Rough figures, taken from calculations and perturbed at random

approximate HSE06 gives Nb on Hf's site next to Sc on Hf's site in monoclinic HfO2 [P21/c] a charge-state transition level (0/1-) referenced to the VBM of 4.07 eV.
approximate r²SCAN gives Ru migration by the interstitial mechanism in TiO2 [P42/mnm] (rutile, charge +2) (remark: The test that the top is a first-order saddle didn't settle) a migration energy along [0 0 1] of 2.84 eV.
approximate r²SCAN gives interstitial Ti diffusion in zinc blende ZnTe (+1 charge state, unpaired electrons: 3) a migration barrier for 3D diffusion of 1.14 eV.
approximate HSE06 predicts that the Na_Cd-Ag_Cd complex in zinc blende cadmium telluride [F-43m] has a binding energy Eb (isolated defects minus complex) for neutral defects of 0.64 eV.
approximate r²SCAN predicts that vacancy-mediated vanadium diffusion on the Zr sublattice in rock salt zirconium nitride (remark: The lowest form has the vacancy as far from the guest as the definition allows, so they may repel, and be kept together only by the definition) has a migration barrier for 3D diffusion of 3.64 eV.
approximate HSE06 gives the Y_Al-Ti_Al complex in sapphire (aluminum oxide) a charge-state transition level (0/1-) referenced to the VBM of 6.24 eV.
approximate HSE06 gives interstitial Pt diffusion in 3C-silicon carbide (neutral) a migration barrier for 3D diffusion of 2.11 eV.
approximate r²SCAN gives Na migration by the vacancy mechanism in ZnO [P63mc] (wurtzite, on Zn's site, paired with a vacancy of Zn, charge -3) (remark: The guest and the vacancy have formal charges of one sign, so they may repel, and be kept together only by the definition) an E_mig within the (0 0 1) plane of 1.28 eV.
approximate r²SCAN predicts that Au migration by the interstitial mechanism in GaSb [F-43m] (zinc-blende, charge +1) has a migration barrier for 3D diffusion of 0.55 eV.
approximate HSE06 gives Sc migration by the vacancy mechanism in GaAs [F-43m] (zinc-blende, on Ga's site, paired with a vacancy of Ga, charge -3) a migration barrier for 3D diffusion of 2.1 eV.
approximate r²SCAN gives vacancy-mediated Cd diffusion on the Zn sublattice in zinc blende ZnSe (-2 charge state) a migration barrier for 3D diffusion of 1.34 eV.
approximate HSE06 predicts that the Sr_La-Si_La complex in hexagonal lanthana has a binding energy Eb (isolated defects minus complex) for Fermi level at the conduction band minimum of 0 eV.
approximate HSE06 predicts that the V_F-La_Ca complex in CaF2 (calcium fluoride) [Fm-3m] (remark: La_Ca–v_F(+2) is lower with its parts further apart) has a binding energy Eb (isolated defects minus complex) for La_Ca• + V_F• -> (La_Ca-V_F)•• of -0.86 eV.
approximate HSE06 predicts that Ca on Ga's site next to Mn on Ga's site in wurtzite GaN [P63mc] has a binding energy Eb (isolated defects minus complex) for neutral defects of 1.5 eV.
approximate HSE06 predicts that the V_O-P_Ge complex in α-quartz germania [P3_121] (remark: P_Ge–v_O(+3) has rearranged away from the named sites; P_Ge–v_O(+3) may not be converged) has a charge-state transition level (3+/1+) referenced to the VBM of 2.55 eV.
approximate HSE06 predicts that Ca on Y's site next to F on O's site in cubic Y2O3 [Ia-3] has a binding energy Eb (isolated defects minus complex) for Ca_Y× + F_O• -> (Ca_Y-F_O)• of -0.08 eV.
approximate HSE06 predicts that the V_Si-Bi_Si complex in diamond cubic silicon [Fd-3m] has a binding energy Eb (isolated defects minus complex) for Bi_Si• + V_Si× -> (Bi_Si-V_Si)• of 1.51 eV.
approximate r²SCAN gives interstitial In diffusion in ordered ferroelectric HZO (+1 charge state) a migration energy along [1 0 0] of 1.09 eV.
approximate HSE06 predicts that the C_i-Ge_C complex in cubic diamond (carbon) (remark: Ge_C–C_i(-2) may not be converged) has a charge-state transition level (1-/2-) referenced to the VBM of 5.5 eV.
approximate HSE06 gives Sn on Ga's site next to a vacancy of Ga in beta-Ga2O3 [C2/m] (remark: Sn_Ga–v_Ga(+2) can rearrange into a lower defect; the host may rearrange around Sn_Ga–v_Ga(+2); Sn_Ga–v_Ga can rearrange into a lower defect) a charge-state transition level (2+/0) under the CBM of 2.7 eV.
approximate HSE06 predicts that the V_Ga-W_In complex in InGaZnO4 (IGZO) [P2/m] (alloy in an ordered configuration) (remark: W_In–v_Ga(0) can rearrange into a lower defect; W_In–v_Ga can rearrange into a lower defect; W_In(+3) may not be converged; v_Ga can rearrange into a lower defect) has a binding energy Eb (isolated defects minus complex) for W_In••• + V_Ga′′′ -> (W_In-V_Ga)× of 3.08 eV.
approximate r²SCAN gives vacancy-mediated Ru diffusion on the Mo sublattice in bcc molybdenum a migration barrier for 3D diffusion of 1.19 eV.
approximate HSE06 gives the Na_Mg-B_Mg complex in rock salt magnesium oxide a charge-state transition level (1-/2-) referenced to the VBM of 6.5 eV.
approximate r²SCAN gives interstitial Au diffusion in bixbyite indium(III) oxide (+3 charge state) a migration barrier for 3D diffusion of 2.27 eV.
approximate HSE06 gives the Ge_Al-Be_Al complex in wurtzite aluminum nitride [P6_3mc] a binding energy Eb (isolated defects minus complex) for Be_Al× + Ge_Al• -> (Be_Al-Ge_Al)• of -0.04 eV.
approximate HSE06 gives a vacancy of Al next to a vacancy of O in rhombohedral LaAlO3 [R-3c] (remark: the host may rearrange around v_Al–v_O(+2)) a binding energy Eb (isolated defects minus complex) for V_Al× + V_O•• -> (V_Al-V_O)•• of 1.69 eV.
approximate HSE06 gives the C_Si-Al_Si complex in β-silicon nitride [P6_3/m] a binding energy Eb (isolated defects minus complex) for neutral defects of 0.95 eV.
approximate HSE06 predicts that F on O's site next to Y on Zr's site in monoclinic ZrO2 [P21/c] has a binding energy Eb (isolated defects minus complex) for F_O• + Y_Zr× -> (F_O-Y_Zr)• of 0.08 eV.
approximate HSE06 predicts that the Li_i-Mg_Si complex in alpha-quartz silica [P3_221] has a charge-state transition level (1+/0) under the CBM of 6.37 eV.
approximate HSE06 predicts that interstitial Zr diffusion in orthorhombic yttrium fluoride (+4 charge state) (remark: The lowest form's or the saddle's largest moves, in the smaller cell and then in HSE06, add up to over 0.8 Å, so HSE06's value is less sure) has a migration energy along [0 1 0] of 1.81 eV.
approximate r²SCAN predicts that interstitial vanadium diffusion in bulk 2H-tungsten disulfide (+2 charge state, unpaired electrons: 3) (remark: r2SCAN's barrier changed by -0.15 eV from the smaller supercell to the larger, so it may not be converged in the cell's size) has an E_mig within the (0 0 1) plane of 1.77 eV.
approximate HSE06 gives Cl on O's site next to Zn on Cu's site in Cu2O [Pn-3m] (remark: Cl_O–Zn_Cu(+2) is lower with its parts further apart) a binding energy Eb (isolated defects minus complex) for Fermi level at the valence band maximum of -0.68 eV.